Rough figures, taken from calculations and perturbed at random.

This section concerns Te in Ir at 450 K, whose segregation energy at the deepest site in approximate r²SCAN is about -1.4 eV.
Entry for the (V_O–Ge_Zr) defect complex in monoclinic zirconium dioxide: approximate r²SCAN lowest energy found relative to the nearest pair (charge +2, 4.91 Å apart) = about 0.53 eV.
For diffusion of interstitial He in 4H-silicon carbide (net charge 0), the approximate r²SCAN upper bound on the migration barrier (in all three dimensions) is 2.22 eV.
For the (Ta_W–N_S) defect complex in tungstenite (tungsten disulphide) (P63/mmc), the binding energy (positive if they attract) (between neutral defects) expected from approximate HSE is 0.5 eV.
Next is the AlAs(001)/ScCu interface (remark: this method failed its lab check), where approximate r2SCAN with HSE06 band edges puts the electron barrier at 0.5 eV.
The predicted metastable transition level above valence band (+2/+1) for As on Ge's site next to Sb on Ge's site in rutile GeO2 (P42/mnm), using approximate r²SCAN, is 2.10 eV.
This section concerns diffusion of interstitial Ru in silicon (net charge 0, unpaired electrons: 2) (remark: By the program's test, r2SCAN's top is a crossing of two electronic states, and not a smooth saddle), whose migration barrier (in all three dimensions) in approximate HSE is about 1.2 eV.
For a system consisting of diffusion of interstitial F in wurtzite beryllia (singly positive) (remark: At the highest saddle the closed shell isn't the lowest electronic state), the approximate r²SCAN migration barrier (in all three dimensions) is about 2.47 eV.
If you need the segregation energy (from the interior of Ge) for the Si0.5Ge0.5/Ge(001) heterojunction with F incorporated interstitially at the interface (1.55×10¹⁴ cm⁻²) (remark: the alloy is an ordered stand-in), approximate r²SCAN gives -0.25 eV.
Within approximate r2SCAN+rVV10 with HSE06 band edges, the hole barrier from the lower sheet into the upper for a HfSe2/SnS heterobilayer (remark: this method failed a lab check: barrier for holes) comes to about 0.60 eV.
